Surrogate-model predictions

compound & space group & system & method & remark & result \\
\hline
ferroelectric orthorhombic HfO2 & - & Lu at a Hf site beside an Al atom occupying a Hf site & ML-estimated HSE06 & shallow levels aren't counted & +1/0 level relative to the VBM 0.5 eV \\
alpha-quartz SiO2 & P3221 & nearest-neighbour configuration of the S-on-O substitution and substitutional P on the O site & surrogate HSE06 & - & binding energy at E_F = mid-gap 0.56 eV \\
tetragonal rutile tin dioxide & - & Nb-for-Sn substitution neighboring a vanadium interstitial & ML-HSE06 & shallow levels aren't counted & E_CBM - E(3+/4+) 1.15 eV \\
wurtzite AlN & - & Se on the N sublattice in the first coordination shell of Be at a site normally held by Al & ML-HSE06 & shallow levels aren't counted & location of ε(+3/+2) above the valence band edge 0.4 eV \\
cubic diamond (C) & - & As on the C sublattice paired with a single Pd atom replacing C at nearest-neighbour distance & ML-HSE06 & shallow levels aren't counted & transition level above valence band (+1/0) 1.33 eV \\
beta-Ga2O3 & - & As substituting for O paired with an extra, interstitial H atom & ML-estimated HSE06 & shallow levels aren't counted & location of ε(+6/+4) above the valence band edge 0.77 eV \\
SiC & - & interstitial Ta [+2], 4H & surrogate r2SCAN & - & diffusion barrier 2.17 eV \\
ordered Si$_{0.5}$Ge$_{0.5}$ & No. 216 & vanadium interstitial migration, ordered zinc-blende, charge state 0 & surrogate r²SCAN & - & migration barrier 1.48 eV \\
m-ZrO2 & - & Sr on Zr's site next to Ta on Zr's site & ML-HSE06 & shallow levels aren't counted & ε(+1/-1) above the valence band maximum 1.09 eV \\
Hf0.5Zr0.5O2 in hafnia's polar orthorhombic form, with Hf and Zr in alternate (001) planes & - & nearest-neighbor pair of a Be interstitial and Si replacing a Hf atom & ML-HSE06 & shallow levels aren't counted & ε(+2/0) above the valence band maximum 4.17 eV \\
rutile GeO2 & - & complex of Sn replacing a Ge atom and an extra, interstitial Cl atom & ML-predicted HSE06 & - & binding energy when E_F lies at mid-gap 0.02 eV \\
wurtzite GaN & P63mc & nearest-neighbor pair of interstitial Be and a missing Ga atom & surrogate HSE06 & - & energy lowering upon pairing, v_Ga(-3) + Be_i(+2) → v_Ga–Be_i(-1) 5.42 eV \\
wurtzite ZnO & - & single Y atom replacing Zn as a nearest neighbour of the Zn monovacancy & surrogate HSE06 & - & equilibrium binding energy at the valence band's top 0.2 eV \\
WS2 & P63/mmc & Sc migration by the interstitial mechanism, bulk 2H, charge +1 & surrogate HSE06 & - & migration barrier 1.45 eV \\
sapphire (Al2O3) & - & Co at an interstitial site as a nearest neighbour of Sr on the Al sublattice & ML-estimated HSE06 & - & energy gain upon Sr_Al(0) + Co_i(+3) → Sr_Al–Co_i(+3) 0.73 eV \\
silicon & - & I replacing a Si atom paired with a Mn atom at an interstitial site & ML-estimated HSE06 & - & binding energy for all-neutral constituents 1.24 eV \\
β-Si3N4 & - & lutetium substituting for silicon paired with the nitrogen vacancy & surrogate HSE06 & shallow levels aren't counted & transition level below conduction band (+2/0) 4.56 eV \\
c-In2O3 & - & Na_In-S_O complex & estimated HSE06 & shallow levels aren't counted & transition level above valence band (+5/+4) 0.47 eV \\
hafnon, HfSiO4 & - & nearest-neighbour configuration of Ti substituting for Si and the Zn_Hf substitutional defect & surrogate HSE06 & - & binding energy (positive if they attract) (Ti_Si(0) + Zn_Hf(0) → Ti_Si–Zn_Hf(0)) 0.61 eV \\
anatase (TiO2) & - & Ga occupying one O site adjacent to Mo on the Ti sublattice & estimated HSE06 & - & pair binding energy at total charge +5 -0.35 eV \\
ZrSiO4 & I41/amd & migration of interstitial Se, zircon-type, charge +4 & surrogate r2SCAN & - & migration enthalpy 1.79 eV \\
bulk hexagonal BN & - & Nb replacing a B atom beside a Be_B substitution & ML-HSE06 & - & energy released by the reaction Be_B(-1) + Nb_B(+2) → Be_B–Nb_B(+1) 2.2 eV \\
zinc-blende ZnSe & - & -2 state of Zr_Zn + V_Zn complex & ML-r2SCAN & - & migration energy 1.65 eV \\
zinc-blende InP & F-43m & P monovacancy and Sb substituting for In on neighbouring sites & estimated HSE06 & - & neutral-state association energy 1.62 eV \\